1. Ir2GaB2 (P4/mbm): ML-r²SCAN universal anisotropy index 1.56
2. BaCaNi2Sn2 (P-3m1): ML-r²SCAN universal anisotropy index 1.09
3. Al12Ca4Sn (Im-3m): ML-r²SCAN universal anisotropy index 0.069
4. Ga3OsSc2 (P63/mmc): ML-r²SCAN universal anisotropy index 0.209
5. Se3Te2Y6 (P-31m): ML-r2SCAN+rVV10 universal anisotropy index 1.60
6. Ca3Mg9NbO20P3 (P63/mmc): ML-r²SCAN universal anisotropy index 0.093
7. Sr2Ag4Al3Sn (P-4m2): ML-r²SCAN universal anisotropy index 0.49
8. Ca6Cu14Pt14Zn (Pmma): ML-r²SCAN universal anisotropy index 0.270
9. ZrSn2O6 (C2/m): ML-r²SCAN universal anisotropy index 1.30
10. zinc metavanadate (ZnV2O6) (P-1): ML-r2SCAN+U universal anisotropy index 1.02
11. MnSiO3 (Pbcn): ML-r2SCAN+U universal anisotropy index 0.66
12. GeRuSm (P6/mmm): ML-r²SCAN universal anisotropy index 0.85
13. Ag2LiSbSe4 (I-42m): ML-r2SCAN+rVV10 universal anisotropy index 1.11
14. MgCo2RhC (P4/mmm): ML-r²SCAN universal anisotropy index 0.42
15. Hf6PtAs2 (P-62m): ML-r²SCAN universal anisotropy index 0.153
16. BaCu9Mg2 (P4/mmm): ML-r²SCAN universal anisotropy index 1.17
17. Ba2Ni3F10 (C2/m): ML-r2SCAN+U universal anisotropy index 0.276
18. Sc15Ru8Pt8Si (F-43m): ML-r²SCAN universal anisotropy index 0.064
19. Rb3Bi2Br9 (P-3m1): ML-r2SCAN+rVV10 universal anisotropy index 0.56
20. Na2P2S6 (Immm): ML-r2SCAN+rVV10 universal anisotropy index 5.3
21. Ho2Pd3V6 (Cmmm): ML-r²SCAN universal anisotropy index 0.46
22. AlGe2Y (P2/m): ML-r2SCAN+rVV10 universal anisotropy index 0.84
23. FeLa3Sn (Pm-3m): ML-r²SCAN universal anisotropy index 0.159
24. CuPt7 (Fm-3m): ML-r²SCAN universal anisotropy index 0.33
25. Bi15CuSb2Se12 (Fm-3m): ML-r2SCAN+rVV10 universal anisotropy index 1.82
26. Be2O4P (P-1): ML-r²SCAN universal anisotropy index 1.06
27. Al9Pt3Sr (R32): ML-r²SCAN universal anisotropy index 0.068
28. SmReSi (P63/mmc): ML-r²SCAN universal anisotropy index 0.84
29. B2BaIrNi (I-4m2): ML-r²SCAN universal anisotropy index 1.74
30. PaTiCu4Au2 (P4/mmm): ML-r²SCAN universal anisotropy index 1.39
31. HfRh2Sb2Zr (R3m): ML-r²SCAN universal anisotropy index 0.040
32. YNiSn4 (Cmmm): ML-r²SCAN universal anisotropy index 0.40